Machine-learning estimates, not calculations

ML-predicted HSE06 run on cubic Sc2O3 [Ia-3], Cr_i interstitial next to a K atom at an interstitial site (remark: shallow levels aren't counted) finished: CBM-referenced depth of ε(0/-1) = 0.33 eV
surrogate HSE06 run on monoclinic HfO2, Mo_Hf substitutional defect in the first coordination shell of Mo substituting for Hf (remark: shallow levels aren't counted) finished: ε(-1/-2) measured down from the conduction band edge = 0.96 eV
ML-HSE06 run on α-Al2O3, extra, interstitial N atom beside Ca at an Al site (remark: shallow levels aren't counted) finished: transition level below conduction band (0/-1) = 4.72 eV
ML-estimated HSE06 run on β-Si3N4 [P63/m], La_Si substitution next to Si on the N site (remark: shallow levels aren't counted) finished: CBM-referenced depth of ε(+1/0) = 3.55 eV